formula	symmetry	functional	hydrostatic bulk modulus [GPa]
BaCrFeP2	I-43m	ML-DFT (r2SCAN)	64
La4Fe3C5	C2/m	ML-DFT (r2SCAN)	84